Learned estimates of DFT results for known or invented materials:

We ran ML-r2SCAN on amorphous Zn70Lu17Sn13 oxide (remark: a learned potential made the glass) and found that its εs is 14.0.